{"compound": "amorphous Sr₂₃.₈Si₂₁.₁O₃₃.₆N₂₁.₅", "method": "ML-hybrid DFT (HSE06)", "remark": "a learned potential made the glass", "estimated bandgap energy with band tails included [eV]": 3.4}
{"compound": "amorphous Al74Sc14Sb12 oxide", "method": "ML-DFT (r2SCAN)", "remark": "a learned potential made the glass", "estimated bandgap energy with band tails included [eV]": 3.6}